crystal  method  remark  estimated band gap (tail states included) [eV]
SiO2-Sc2O3 glass (molar ratio 91.3:8.7)  ML-DFT (r2SCAN)  a learned potential made the glass  4.6
SiO2-Al2O3-MgO glass (molar ratio 50:25:25)  ML-DFT (r2SCAN)  a learned potential made the glass  4.3